BaMo4O16P2 in No. 121, H in an interstitial position by ML-r2SCAN with HSE06 band edges (remark: further charges may be stable) → (0/1-) CTL above the VBM 2.8 eV
CuMgP in No. 62, O incorporated on the P sublattice by ML-HSE06 (remark: further charges may be stable) → (0/1-) CTL above the VBM 0.4 eV
TiBa2Si2O8 in No. 100, H in an interstitial position by ML-HSE06 (remark: further charges may be stable) → (0/1-) CTL above the VBM 4.9 eV
ZnCd2Se3 in No. 44, S incorporated on the Se sublattice by ML-HSE06 (remark: further charges may be stable) → (0/1-) CTL above the VBM 2.3 eV
GeTe2O6 in No. 14, Sn incorporated on the O sublattice by ML-r2SCAN with HSE06 band edges (remark: further charges may be stable) → (0/1-) CTL above the VBM 3.7 eV
ZnMg2P2 in No. 73, Ti incorporated on the Zn sublattice by ML-r2SCAN+rVV10 with HSE06 band edges (remark: further charges may be stable) → (0/1-) CTL above the VBM 1.8 eV
Sr6CaHf(BO3)6 in R-3, Pd on Hf's site by ML-HSE06 (remark: further charges may be stable) → (0/1-) CTL above the VBM 1.8 eV
Cd5Cu2Cs4S8 in No. 5, antisite Cu on the Cd sublattice by ML-r2SCAN+rVV10 with HSE06 band edges (remark: further charges may be stable) → (0/1-) CTL above the VBM 1.1 eV
La3BO6 in No. 36, Be incorporated on the B sublattice by ML-HSE06 (remark: further charges may be stable) → (0/1-) CTL above the VBM 0.8 eV
Ca2Si in Pnma, N on Si's site by ML-r2SCAN with HSE06 band edges (remark: further charges may be stable) → (0/1-) CTL above the VBM 0.7 eV
MgAs2Se4 in P21/c, N on Se's site by ML-HSE06 (remark: further charges may be stable) → (0/1-) CTL above the VBM 0.2 eV
BaSO3 (barium sulfite) in No. 160, antisite Ba on the S sublattice by ML-r2SCAN with HSE06 band edges (remark: further charges may be stable) → (0/1-) CTL above the VBM 2.6 eV
C2H6O2N4 in No. 14, O vacancy by ML-HSE06 (remark: further charges may be stable) → (0/1-) CTL above the VBM 3.9 eV
As2S3 (arsenic trisulfide) in No. 2, H in an interstitial position by ML-HSE06 (remark: further charges may be stable) → (0/1-) CTL above the VBM 1.6 eV
GaSr3Sb3 in No. 64, antisite Sb on the Ga sublattice by ML-HSE06 (remark: further charges may be stable) → (0/1-) CTL above the VBM 0.7 eV
MoCaTeO6 in No. 113, antisite Mo on the Te sublattice by ML-r2SCAN+rVV10 with HSE06 band edges (remark: further charges may be stable) → (0/1-) CTL above the VBM 3.5 eV
HfPt3K2S6 in No. 166, Ba incorporated on the K sublattice by ML-HSE06 (remark: further charges may be stable) → (0/1-) CTL above the VBM 2.2 eV
Ga2AsP in No. 115, Ge incorporated on the P sublattice by ML-r2SCAN with HSE06 band edges (remark: further charges may be stable) → (0/1-) CTL above the VBM 0.1 eV
Al2ZnGeN4 in No. 121, C incorporated on the N sublattice by ML-DD-RSH-CAM (remark: further charges may be stable) → (0/1-) CTL above the VBM 2.3 eV
HfC (hafnium carbide) in No. 186, Al incorporated on the Hf sublattice by ML-HSE06 (remark: further charges may be stable) → (0/1-) CTL above the VBM 0.1 eV
Mg3CdTe4 in No. 115, Cd vacancy by ML-HSE06 (remark: further charges may be stable) → (0/1-) CTL above the VBM 0.9 eV
AgZn2AlS4 in I-42m, Cl on S's site by ML-HSE06 (remark: further charges may be stable) → (0/1-) CTL above the VBM 3.0 eV
SrO (strontium oxide) in No. 225, F incorporated on the O sublattice by ML-DD-RSH-CAM (remark: further charges may be stable) → (0/1-) CTL above the VBM 6.5 eV
CoAs3 (cobalt triarsenide) in No. 204, C incorporated on the As sublattice by ML-r2SCAN with HSE06 band edges (remark: further charges may be stable) → (0/1-) CTL above the VBM 0.0 eV
Y4Al2O9 (YAM) in No. 14, Mg incorporated on the Y sublattice by ML-DD-RSH-CAM (remark: further charges may be stable) → (0/1-) CTL above the VBM 2.4 eV
BaCO3 (barium carbonate) in No. 62, Pd incorporated on the O sublattice by ML-HSE06 (remark: further charges may be stable) → (0/1-) CTL above the VBM 4.2 eV
GaIn2P3 in No. 119, antisite Ga on the P sublattice by ML-r2SCAN+rVV10 with HSE06 band edges (remark: further charges may be stable) → (0/1-) CTL above the VBM 0.7 eV
InBiSe3 in No. 160, Mg incorporated on the In sublattice by ML-HSE06 (remark: further charges may be stable) → (0/1-) CTL above the VBM 0.0 eV
Ge2MoS4 in No. 111, Mo self-interstitial by ML-r2SCAN+rVV10 with HSE06 band edges (remark: further charges may be stable) → (0/1-) CTL above the VBM 0.8 eV
CdTl2La3RbSi2Se11 in No. 14, In incorporated on the La sublattice by ML-HSE06 (remark: further charges may be stable) → (0/1-) CTL above the VBM 1.6 eV
InP in P63mc, Eu on In's site by ML-r2SCAN+rVV10 with HSE06 band edges (remark: further charges may be stable) → (0/1-) CTL above the VBM 0.7 eV
SrBe3Al4P6 in P63/mmc, C on P's site by ML-r2SCAN+rVV10 with HSE06 band edges (remark: further charges may be stable) → (0/1-) CTL above the VBM 0.0 eV